Estimates, from a fitted model

For each compound: ML-estimated thermal conductivity k [W/(m K)]; ML-estimated Debye temperature Θ_D [K]; ML-estimated melting temperature T_m [K]; ML-estimated bulk modulus [GPa]; ML-estimated ΔH_f [eV atom⁻¹]
calcium titanium rhodium sulfide (CaTiRh$_6$S$_{12}$): 2.9 346 1500 110 -0.85
Ho1.96Co0.04O3: 6.5 396 2600 154 -3.88
sodium zinc titanium oxide (NaZn$_{1.58}$Ti$_{0.42}$O$_4$) (Pnma): 1.8 415 1200 83 -1.80
barium strontium tin oxide (Ba$_{0.23}$Sr$_{0.77}$SnO$_3$): 3.2 521 2100 167 -2.60
TlSbO2: 2.0 181 910 26.8 -1.19
Si3N3.6729Br0.0371O0.22: 30 915 2200 221 -1.34
Cd7In3Ag3Se12S: 1.0 179 1200 48.1 -0.59
Ca$_5$Sb$_3$O$_{12}$F: 2.1 453 2000 113 -2.72
rhodium nitride (Rh$_4$N): 24 370 1600 264 0.15
K$_{0.25}$Rb$_{0.75}$YW$_2$O$_8$ (C2/c): 2.8 316 1500 106 -2.71
ZnFPbBiS$_3$: 0.72 216 1000 45.4 -0.94
niobium tantalum carbide (Nb$_{0.8}$Ta$_{0.2}$C): 50 728 3700 307 -0.73
Si3N3.1535Br0.5565O0.22: 12 655 1800 116 -1.29
sodium aluminum arsenide (Na$_3$Al$_2$As$_3$): 2.9 267 1200 34.4 -0.62
rubidium phosphide (Rb$_3$P): 0.76 142 870 14.4 -0.34
Tb3CrWS9 (P63): 1.4 287 1500 78 -1.55
barium calcium indium arsenide (Ba$_{0.5}$Ca$_{0.5}$In$_2$As$_2$): 1.8 228 1300 51 -0.69
CoCuSe2: 5.5 251 1100 78 -0.33
Li3Al3Sn2B8S20: 1.7 307 980 31.5 -0.79
gadolinium nickel antimonide (GdNiSb$_3$): 11 234 1400 82 -0.64
Co-Ir compound CoIr$_4$: 69 390 2200 319 0.02
Mn3Sb2: 2.8 226 1200 43.3 -0.16
Sr$_3$InCl$_3$F$_6$: 1.1 294 1200 58 -3.38
aluminum indium arsenide (Al$_{0.4}$In$_{0.6}$As): 5.9 283 1300 67 -0.41